Machine-learning estimates, not calculations

surrogate r²SCAN+rVV10 predicts that NaBr(110) on MgAl2O4(100) has a W_sep of 0.9 J m⁻².
surrogate r²SCAN+rVV10 gives Cu2CdSiSe4(110) on Ba3P14(010) a W_sep of 0.6 J m⁻².
surrogate r²SCAN+rVV10 gives TiIr3(111) on TiAl(001) a W_sep of 5.7 J m⁻².
surrogate r²SCAN+rVV10 gives Cu(111) on LaInO3(001) (orthorhombic perovskite structure) (remark: this method failed a lab check: a work of adhesion's change between two substrates) a W_sep of 1.3 J m⁻².
surrogate r²SCAN+rVV10 gives Fe(110) on RhSi(110) (FeSi structure) (remark: this method has passed no lab check, and failed one on pairs that react) a W_sep of 3.7 J m⁻².
surrogate r²SCAN+rVV10 predicts that Nb3Ge(100) on Mg(10-10) has a W_sep of 2.5 J m⁻².
surrogate r²SCAN+rVV10 gives Ir(100) on TiO2(110) [P4_2/mnm] (remark: this method failed a lab check: work of separation) a W_sep of 1.3 J m⁻².
surrogate r²SCAN+rVV10 gives Ba2ZrS4(001) on cubic GaN(100) a W_sep of 1 J m⁻².
surrogate r²SCAN+rVV10 gives Nb2GaC(0001) on Ba3SnO(110) a W_sep of 1.6 J m⁻².
surrogate r²SCAN+rVV10 gives MoP(10-10) on Cu3Sn(001) a W_sep of 1.7 J m⁻².
surrogate r²SCAN+rVV10 gives TbHg(110) on AgGaTe2(101) (remark: this method failed a lab check: work of separation) a W_sep of 1.6 J m⁻².
surrogate r²SCAN+rVV10 gives R-3m LiPb(11-20) on I4/mcm Mo5Si3(101) a W_sep of 1.8 J m⁻².